Machine-learning estimates, not calculations

crystal	method	remark	interfacial work of separation [J m⁻²]
Ti2GaN(0001) grown on Sr3BiN(110)	ML-predicted r2SCAN+rVV10	this method failed a lab check: work of separation	1.17
I-4 Ni3P(101) on Fddd TiGe2(001)	ML-predicted r2SCAN+rVV10	-	3.16
P-6m2 WC(11-20) on Pm-3m SrMg(111)	ML-predicted r2SCAN+rVV10	-	2.65
YB2(10-10) grown on hexagonal BN(0001)	ML-predicted r2SCAN+rVV10	this method failed a lab check: work of separation	0.76
I41/amd WB(001) on P3121 IrGe4(10-11)	ML-predicted r2SCAN+rVV10	-	2.34
cubic GeTe(100) grown on Nb2Se9(010)	ML-predicted r2SCAN+rVV10	-	0.59
SrZn2P2(0001) grown on LiCl(100)	ML-predicted r2SCAN+rVV10	-	0.45
CaMoO4(001) grown on CdP2(100)	ML-predicted r2SCAN+rVV10	-	0.62
Rb2ZnCl4(001) grown on AgYTe2(100)	ML-predicted r2SCAN+rVV10	-	0.34
ScGe2(010) grown on ZrGe2(010)	ML-predicted r2SCAN+rVV10	-	3.68
Zn2V2O7(110) grown on B6P(10-11)	ML-predicted r2SCAN+rVV10	-	2.69
PbClF(001) grown on BaZrN2(001)	ML-predicted r2SCAN+rVV10	-	0.58
Pm-3m LiTl(111) on Fm-3m CsF(110)	ML-predicted r2SCAN+rVV10	this method failed a lab check: work of separation	0.85
PdSe2(001) grown on ZrOS(100)	ML-predicted r2SCAN+rVV10	-	0.87
Y(0001) on a Mo2C(111) substrate	ML-predicted r2SCAN+rVV10	this method has passed no lab check, and failed one on pairs that react	3.4
Tl(0001) on a ReB2(11−20) substrate	ML-predicted r2SCAN+rVV10	this method has passed no lab check, and failed one on pairs that react	1.99
Fe(110) on a corundum-structured Al2O3(11−20) substrate	ML-predicted r2SCAN+rVV10	this method failed a lab check: a work of adhesion's change between two substrates	1.99
hexagonal Co(0001) grown on TaN(11-20) (P-62m)	ML-predicted r2SCAN+rVV10	-	2.98
TaO2(100) grown on CsCuO(100)	ML-predicted r2SCAN+rVV10	this method failed a lab check: work of separation	0.61
Pb(001) on Si3N4(10−10) (α-silicon nitride structure)	ML-predicted r2SCAN+rVV10	this method failed its lab check	1.26
Sb2S3(100) grown on AgAlS2(101)	ML-predicted r2SCAN+rVV10	-	0.27
Nb3S4(10-10) grown on SrSnO3(001)	ML-predicted r2SCAN+rVV10	this method failed a lab check: work of separation	1.65
Cr3C2(100) grown on NaCl(100)	ML-predicted r2SCAN+rVV10	this method failed a lab check: work of separation	0.61
BaNbO3(100) grown on ScF3(100)	ML-predicted r2SCAN+rVV10	this method failed a lab check: work of separation	0.91